compound, functional, remark, DC dielectric constant
85.9HfO2–8.7La2O3–5.4TiO2 glass (mol%), ML-DFT (r2SCAN), a learned potential made the glass, 20
25.8Al2O3–45.3HfO2–28.9TiO2 glass (mol%), ML-DFT (r2SCAN), a learned potential made the glass, 16
Si0.42Al0.3Y0.28O1.352N0.239 glass, ML-DFT (r2SCAN), a learned potential made the glass, 10
42.4ZnO–21.2In2O3–21.8WO3–14.5SnO2 glass (mol%), ML-DFT (r2SCAN), a learned potential made the glass, 16
As13Si23Se41Te23 glass, ML-DFT (r2SCAN), a learned potential made the glass, 9
56B2O3–44Al2O3 glass (mol%), ML-DFT (r2SCAN), a learned potential made the glass, 5.5
amorphous Ta57Si24Hf19 oxide, ML-DFT (r2SCAN), a learned potential made the glass, 13
amorphous Zn81As19 oxide, ML-DFT (r2SCAN), a learned potential made the glass, 12
81Lu2O3–14Y2O3–5Ta2O5 glass (mol%), ML-DFT (r2SCAN), a learned potential made the glass, 16
50.8ZnO–41.1SnO2–8.1Ga2O3 glass (mol%), ML-DFT (r2SCAN), a learned potential made the glass, 14
73.9In2O3–22.6SnO2–3.5SiO2 glass (mol%), ML-DFT (r2SCAN), a learned potential made the glass, 16
66.7SnO2–16Ga2O3–7.4In2O3–9.9ZnO glass (mol%), ML-DFT (r2SCAN), a learned potential made the glass, 14
Hf0.8Mg0.2O0.72N0.72 glass, ML-DFT (r2SCAN), a learned potential made the glass, 23
amorphous Si65B35 oxynitride with 59% N, ML-DFT (r2SCAN), a learned potential made the glass, 5.8
La0.8Y0.11Ti0.09O0.618N0.618 glass, ML-DFT (r2SCAN), a learned potential made the glass, 28
Al0.58Si0.34La0.08O0.668N0.668 glass, ML-DFT (r2SCAN), a learned potential made the glass, 11